compound; space group; system; method; result
NbInBi; P4/nmm, no. 129; -; ML-r2SCAN+rVV10; net spin moment 0.000 μB per atom
RbNaO; P4/nmm, no. 129; at a temperature of 300 K; ML-DFT-r2SCAN; lattice thermal conductivity κ_L 2.04 W/m·K
TiCd14W; Cmmm, no. 65; -; ML-DFT-r2SCAN; optical reflectivity R at 633 nm 67.6 %
Sc3Nb8Al9P4; P42/n, no. 86; -; ML-DFT-r2SCAN; imaginary part of the interband dielectric function at 2 eV 21.5